Machine-learning estimates, not calculations

Formula  System  Functional  Result
4H-SiC  Au_C-F_i complex  surrogate HSE06  energy gain upon Au_C(-2) + F_i(-1) → Au_C–F_i(-3) -0.06 eV
baddeleyite-type HfO2  Be_Hf substitutional defect with Y on the Hf sublattice as its nearest neighbour  surrogate HSE06  binding energy of the complex formed via Be_Hf(0) + Y_Hf(-1) → Be_Hf–Y_Hf(-1) 0.97 eV